# Predictions of a model fitted to DFT for materials that may not exist

Calculations on orthorhombic K3EuGe3O10H2 (Pnma) with ML-DFT (r2SCAN) yield an orientation-averaged linear expansion coefficient α(300 K) of 14 ×10⁻⁶ K⁻¹.

Calculations on tetragonal copper palladium sulfide Cu4PdS5 (P42/m) with ML-r2SCAN, quasi-harmonic to first order yield an α_V/3 at 300 K (r2SCAN) of 8 ×10⁻⁶ K⁻¹.